Rough figures, taken from calculations and perturbed at random.

Note on a defect pair of carbon replacing oxygen and calcium replacing gallium in monoclinic gallium oxide: complex binding energy (isolated defects minus complex) for neutral pair from neutral constituents with approximate HSE06 is 2.02 eV.
For a system consisting of S substituting for Si in atomic layer 1 (site 1, coordinated by 3 Ti, 2 Ge and 1 Si) in sample 2 of an amorphous Ti₀.₅₀(Si,Ge)0.50 contact on Si₀.₅Ge₀.₅, the approximate r²SCAN (VASP, relaxed) n-SBH change is 0.19 eV.
The predicted work per unit area to separate the interface without relaxation for a crystalline NbOs/a-HfO₂ gate stack, interfacial oxygen 2 nm⁻² (remark: a learned potential made the glass), using approximate r2SCAN, is about 3.76 J/m2.
The entry for argon hopping between interstitial positions in bixbyite indium oxide (net charge 0) records the approximate HSE06 3D migration energy barrier Em as 3.00 eV.
In the case of fcc Rh (111) on cubic ZnSe (111)A (remark: this method failed a lab check: a barrier's change between two metals on one substrate), the electron injection barrier from approximate r²SCAN+rVV10 with HSE06 band edges is 1.41 eV.
With the approximate HSE06 functional, the 3D migration energy barrier Em for migration of the Ge_{C}–V_{C} pair in diamond-cubic carbon (doubly negative) works out to 8.84 eV.
The approximate r2SCAN value of the activation barrier for 3D migration (upper bound) for bromine hopping between interstitial positions in α-quartz germanium dioxide (singly negative) is about 1.28 eV.
The approximate HSE06 prediction for the complex binding energy (isolated defects minus complex) for neutral pair from neutral constituents of a defect pair of aluminum replacing hafnium and strontium replacing hafnium in ferroelectric orthorhombic hafnium oxide (remark: the host may rearrange around Al_Hf–Sr_Hf(0)) is about 1.57 eV.
In the approximate HSE06 + spin-orbit coupling description of the Al₀.₂₅Ga₀.₇₅As₀.₅P₀.₅–Ge heterointerface, strained to Ge (110), the Ev(first layer) - Ev(second layer) is -0.77 eV.
Within approximate HSE06, the migration barrier Em in the [0 0 1] direction for gold hopping between interstitial positions in rutile tin dioxide (singly positive) comes to 0.2 eV.
With exchange and correlation described by approximate HSE06, the complex binding energy (isolated defects minus complex) for neutral pair from neutral constituents for a defect pair of substitutional germanium and a silicon self-interstitial in silicon is about -0.02 eV.
Next is migration of the Zr_{Ni}–V_{Ni} pair in nickel, where approximate r2SCAN puts the vacancy formation energy at about 1.4 eV.
According to approximate HSE06, the complex binding energy (isolated defects minus complex) for neutral pair from neutral constituents for a defect pair of chlorine replacing carbon and titanium replacing silicon in 4H-silicon carbide equals 1.29 eV.
For phosphorus hopping between interstitial positions in orthorhombic yttrium fluoride (net charge +5) (remark: 1 of the search's elastic bands or relaxations gave no result, which could hide a lower path), the activation barrier for 3D migration (upper bound) expected from approximate r2SCAN is about 2.9 eV.
In the case of a defect pair of magnesium replacing zinc and the zinc vacancy in zinc oxide, the complex binding energy (isolated defects minus complex) for (Mg_{Zn}–V_{Zn}) (q = -1) formed from Mg_{Zn} (q = 0) + V_{Zn} (q = -1) from approximate PBE0 is about -0.19 eV.
Method: approximate r2SCAN; property: energy for Ga-site substitution in the second GaAs atomic layer with respect to the main interfacial site; structure: the Cd-on-Ga or Cd-on-In substitutional defect at the interface of In₀.₅Ga₀.₅P on (001) GaAs (1.56×10¹⁴ atoms/cm²); value: 0.05 eV.
At the approximate HSE06 level, the complex binding energy (isolated defects minus complex) for neutral pair from neutral constituents for a defect pair of boron replacing silicon and magnesium replacing silicon in 4H-silicon carbide (remark: B_Si–Mg_Si can rearrange into a lower defect) is 0.84 eV.
The approximate r2SCAN prediction for the free energy of grain boundary segregation of aluminum in tungsten at 400 K is -0.70 eV.
